# Values estimated by a neural network (not first-principles results)

Calculations on BiLi$_2$KAt$_6$ in R$\bar{3}$ with ML-r2SCAN shifted to the HSE06 gap + SOC yield a maximum theoretical PV efficiency for a 0.5-micrometer-thick absorber (direct absorption only) of 24.2 %.
With ML-r2SCAN shifted to the HSE06 gap, we obtain for Cu$_3$Ba$_8$P$_{13}$O$_6$ in P$\bar{1}$ a maximum theoretical PV efficiency for a 0.5-micrometer-thick absorber (direct absorption only) of 20.5 %.
With ML-r2SCAN+rVV10 shifted to the HSE06 gap, we obtain for Ca$_2$LiTlCl$_6$ in R3 a maximum theoretical PV efficiency for a 0.5-micrometer-thick absorber (direct absorption only) of 0.0 %.
With ML-r2SCAN shifted to the HSE06 gap, we obtain for MnRbH$_3$ in P6$_3$/mmc a maximum theoretical PV efficiency for a 0.5-micrometer-thick absorber (direct absorption only) of 9.6 %.
With ML-r2SCAN shifted to the HSE06 gap, we obtain for MgK$_6$O$_4$ in P6$_3$mc a maximum theoretical PV efficiency for a 0.5-micrometer-thick absorber (direct absorption only) of 1.7 %.
With ML-r2SCAN shifted to the HSE06 gap, we obtain for YNbO4 in P-1 a maximum theoretical PV efficiency for a 0.5-micrometer-thick absorber (direct absorption only) of 0.0 %.
With ML-r2SCAN+rVV10 shifted to the HSE06 gap, we obtain for Ho$_3$LaCs$_6$S$_9$ in P2$_1$ a maximum theoretical PV efficiency for a 0.5-micrometer-thick absorber (direct absorption only) of 0.8 %.
With ML-r2SCAN+U+rVV10 shifted to the HSE06 gap, we obtain for MnAgTlCl$_6$ in C2 a maximum theoretical PV efficiency for a 0.5-micrometer-thick absorber (direct absorption only) of 26.2 %.